Machine-learning estimates, not calculations

Q: What does estimated HSE06 give for a single Fe interstitial and substitutional Mg on the Ga site on neighbouring sites in zinc-blende GaAs (remark: shallow levels aren't counted)?
A: The ε(0/-1) − E_V is 1.09 eV.

Q: What does surrogate HSE06 give for the nearest-neighbour pair of a single Sn atom replacing Si and a single Sc atom replacing Si in Si2N2O (Cmc21) (remark: shallow levels aren't counted)?
A: The transition level above valence band (+1/0) is 0.22 eV.

Task: estimate the estimated HSE06 result for a complex of Mo on the Hf site and Ti replacing a Hf atom in polar orthorhombic HfO2 (remark: shallow levels aren't counted).
Answer: transition level above valence band (+2/+1) 2.82 eV

Task: estimate the estimated HSE06 result for a single Te atom replacing O as a nearest neighbour of an extra Cu atom between lattice sites in bixbyite Sc2O3 (remark: shallow levels aren't counted).
Answer: ε(+4/+2) referenced to the valence band edge 1.35 eV

Task: estimate the ML-HSE06 result for La on W's site next to interstitial Mn in bulk 2H-WSe2 (remark: shallow levels aren't counted).
Answer: thermodynamic +2/+1 level above the valence band 0.02 eV

Q: What does ML-estimated HSE06 give for Ag occupying one Mg site directly beside a single Na atom replacing Mg in rock-salt MgO (remark: shallow levels aren't counted)?
A: The E(-1/-2) − E_VBM is 2.8 eV.

Task: estimate the ML-predicted HSE06 result for a P_Ge substitution beside a K_Ge substitution in germanium (remark: shallow levels aren't counted).
Answer: ε(+1/0) referenced to the valence band edge 0.04 eV

Q: What does estimated HSE06 give for a nearest-neighbor pair of La on the Al site and Hf at an Al site in theta-Al2O3 (C2/m) (remark: shallow levels aren't counted)?
A: The +1/0 thermodynamic level (from VBM) is 5.51 eV.